Calculated results with some random noise added

monoclinic HfO2, Ba at a Hf site paired with substitutional Y on the Hf sublattice | approximate HSE06 (remark: the host may rearrange around Ba_Hf–Y_Hf(+2); Ba_Hf–Y_Hf(0) has rearranged away from the named sites; the host may rearrange around Ba_Hf–Y_Hf(0)) | depth of the +2/0 level below the CBM 5.04 eV
MgO (Fm-3m), N on O's site | approximate HSE06 | 0/-1 transition level relative to the CBM (downward) 4.45 eV
bixbyite In2O3 (Ia-3), first-neighbour pair formed by one H atom in an interstitial position and a single W atom replacing In | approximate HSE06 | depth of the +4/+3 level below the CBM 0.96 eV
α-quartz SiO2 (P3221), 1NN complex of S substituting for O with one Ga atom in place of a host Si atom | approximate HSE06 (remark: Ga_Si–S_O(+3) has rearranged away from the named sites; Ga_Si–S_O(+3) may not be converged) | distance of the +3/+2 level below the conduction band 6.92 eV